Estimated by a model fitted to DFT

According to estimated r²SCAN+rVV10, Im-3m Nb(110) on Pna21 MgGeN2(010) (remark: this method failed a lab check: work of separation) has a W_sep of 2.9 J m⁻².
According to estimated r²SCAN+rVV10, MnPt(101) on YSe(100) has a W_sep of 1.93 J m⁻².
At the estimated r²SCAN+rVV10 level, MgPd(100) on Ni3P(100) shows a W_sep of 3.43 J m⁻².
According to estimated r²SCAN+rVV10, a Cu3Au(111) coating on Ti-terminated 211 MAX-structured Ti2SC(0001) (remark: this method has passed no lab check, and failed one on pairs that react) has a W_sep of 3.88 J m⁻².
According to estimated r²SCAN+rVV10, Cu3Ge(100) on NbSb2(10-1) has a W_sep of 1.29 J m⁻².
At the estimated r²SCAN+rVV10 level, Yb(110) on tetragonal MoO2(001) shows a W_sep of 2.09 J m⁻².
At the estimated r²SCAN+rVV10 level, As(0001) on hexagonal GaN(10-10) (remark: this method failed a lab check: work of separation) shows a W_sep of 0.75 J m⁻².
According to estimated r²SCAN+rVV10, Nb6C5(11-1) on SnSe(100) [Pnma] (remark: this method failed a lab check: work of separation) has a W_sep of 1.77 J m⁻².
At the estimated r²SCAN+rVV10 level, Zn(0001) on O-ended PtCoO2(0001) (delafossite structure) (remark: this method has passed no lab check, and failed one on pairs that react) shows a W_sep of 2.69 J m⁻².
At the estimated r²SCAN+rVV10 level, monoclinic MoO2(10-1) on hexagonal C(0001) shows a W_sep of 0.44 J m⁻².
According to estimated r²SCAN+rVV10, Fm-3m HfN(100) on I4/mcm W5Si3(110) has a W_sep of 2.9 J m⁻².
According to estimated r²SCAN+rVV10, LaCuOS(102) on Ge2ON2(110) has a W_sep of 1.41 J m⁻².
According to estimated r²SCAN+rVV10, hexagonal La(0001) on Pa(101) has a W_sep of 2.55 J m⁻².
At the estimated r²SCAN+rVV10 level, MoSi2(110) on ZrTe3(001) shows a W_sep of 1.23 J m⁻².
At the estimated r²SCAN+rVV10 level, Pt(111) on Ni3Si(110) shows a W_sep of 4.54 J m⁻².
According to estimated r²SCAN+rVV10, YNi2(111) on MgPd(111) has a W_sep of 2.9 J m⁻².
According to estimated r²SCAN+rVV10, P21/c NdS2(010) on P42/nmc HfO2(001) has a W_sep of 0.9 J m⁻².
According to estimated r²SCAN+rVV10, YPtSb(110) on Ag2O(100) has a W_sep of 2.86 J m⁻².
At the estimated r²SCAN+rVV10 level, AuZn(110) on WSi2(110) shows a W_sep of 2.66 J m⁻².
According to estimated r²SCAN+rVV10, CoSn(0001) on LaNi2(111) has a W_sep of 3.38 J m⁻².
At the estimated r²SCAN+rVV10 level, Tb(10-11) on Li(100) shows a W_sep of 1.33 J m⁻².
At the estimated r²SCAN+rVV10 level, P-3m1 BaMg2As2(0001) on P4mm BaTiO3(110) shows a W_sep of 1.12 J m⁻².
According to estimated r²SCAN+rVV10, V3Si(110) on Rb2S5(001) (remark: this method failed a lab check: work of separation) has a W_sep of 4.14 J m⁻².
At the estimated r²SCAN+rVV10 level, W5Si3(110) on Rh(100) shows a W_sep of 5.36 J m⁻².
According to estimated r²SCAN+rVV10, C2/c Pd5B2(201) on P-6m2 TaN(11-20) has a W_sep of 3.28 J m⁻².
At the estimated r²SCAN+rVV10 level, an Ir(001) coating on Ti-terminated 211 MAX-structured Ti2SC(0001) (remark: this method has passed no lab check, and failed one on pairs that react) shows a W_sep of 6.68 J m⁻².
At the estimated r²SCAN+rVV10 level, Fm-3m KI(100) on Fm-3m PbSe(100) shows a W_sep of 0.24 J m⁻².
According to estimated r²SCAN+rVV10, a Cr(110) coating on CrB-structured YSi(010) (remark: this method has passed no lab check, and failed one on pairs that react) has a W_sep of 2.5 J m⁻².
According to estimated r²SCAN+rVV10, Fm-3m Cu(111) on Pa-3 RuSe2(100) (remark: this method failed a lab check: work of separation) has a W_sep of 1.78 J m⁻².
At the estimated r²SCAN+rVV10 level, Pnma HfSi(001) on R-3m CaCN2(01-12) (remark: this method failed a lab check: work of separation) shows a W_sep of 1.22 J m⁻².
According to estimated r²SCAN+rVV10, Fm-3m ThN(100) on Pnma Pt2Ge3(100) has a W_sep of 2.68 J m⁻².
According to estimated r²SCAN+rVV10, TiAl3(101) on Bi2MgO6(100) (remark: this method failed a lab check: work of separation) has a W_sep of 5.59 J m⁻².